Machine-learning estimates, not calculations

[ML-estimated r2SCAN+rVV10] Pmc21 InGaN2(010) [wurtzite (10-10)] on P63mc ZnO(0001)B: work of separation = 2.3 J/m²
[ML-estimated r2SCAN+rVV10] 1T'-MoTe2(001)/bcc W(100): work of separation = 2.2 J/m²
[ML-estimated r2SCAN+rVV10] A15 Cr3Si(110)/TiSi2-type RuAl2(111) (remark: this method failed a lab check: work of separation): work of separation = 4.4 J/m²
[ML-estimated r2SCAN+rVV10] tetragonal Zr2Ni(101)/cubic ScS(100): work of separation = 1.7 J/m²
[ML-estimated r2SCAN+rVV10] tetragonal Na2HgO2(110)/orthorhombic La4O4Se3(110): work of separation = 0.9 J/m²
[ML-estimated r2SCAN+rVV10] P-62m SrP(10-10) on P4mm BaTiO3(100): work of separation = 1.6 J/m²
[ML-estimated r2SCAN+rVV10] Cu3Au-type PaIr3(100)/cubic InAs(110) (remark: this method failed a lab check: work of separation): work of separation = 2.9 J/m²
[ML-estimated r2SCAN+rVV10] tetragonal KAlF4(001)/cubic NaF(100): work of separation = 0.2 J/m²
[ML-estimated r2SCAN+rVV10] hcp Er(10-11)/tetragonal TiAl3(101): work of separation = 2.9 J/m²
[ML-estimated r2SCAN+rVV10] δ-Ni2Si(001)/cubic ScNiBi(110) (remark: this method failed a lab check: work of separation): work of separation = 2.7 J/m²
[ML-estimated r2SCAN+rVV10] cubic BaTe(100)/tetragonal BiOCl(001): work of separation = 0.3 J/m²
[ML-estimated r2SCAN+rVV10] F-43m CdSe(100) on Fm-3m RbF(100): work of separation = 0.4 J/m²
[ML-estimated r2SCAN+rVV10] cubic HfC(100)/cubic Li3Sb(100) (remark: this method failed a lab check: work of separation): work of separation = 1.1 J/m²
[ML-estimated r2SCAN+rVV10] Fm-3m ScAs(100) on R-3m SrNiF6(11-20) (remark: this method failed a lab check: work of separation): work of separation = 2.6 J/m²
[ML-estimated r2SCAN+rVV10] Ba(110) on ZrN(110) (rock salt structure) (remark: this method has passed no lab check, and failed one on pairs that react): work of separation = 2 J/m²
[ML-estimated r2SCAN+rVV10] cubic BaSnO3(110)/β-TeO3(01-12): work of separation = 2 J/m²
[ML-estimated r2SCAN+rVV10] cubic LuPd(100)/rhombohedral BaSnF6(11-20) (remark: this method failed a lab check: work of separation): work of separation = 3.7 J/m²
[ML-estimated r2SCAN+rVV10] tetragonal Zr5Te4(100)/fcc Cu(111): work of separation = 1.1 J/m²
[ML-estimated r2SCAN+rVV10] cubic Rb2Se(111)/orthorhombic CsCuO(110): work of separation = 0.4 J/m²
[ML-estimated r2SCAN+rVV10] cubic CoSi2(110)/orthorhombic NbB(010): work of separation = 4.3 J/m²
[ML-estimated r2SCAN+rVV10] cubic Fe4N(110)/cubic TlBr(100) (remark: this method failed a lab check: work of separation): work of separation = 0.8 J/m²
[ML-estimated r2SCAN+rVV10] CuAu(101) on RhSi(001) (FeSi structure) (remark: this method has passed no lab check, and failed one on pairs that react): work of separation = 2.5 J/m²
[ML-estimated r2SCAN+rVV10] Pm-3m TbZn(110) on Cmcm VB(010): work of separation = 3.7 J/m²
[ML-estimated r2SCAN+rVV10] fcc Cu(100)/tetragonal MgSiAs2(001) (remark: this method failed a lab check: work of separation): work of separation = 2.1 J/m²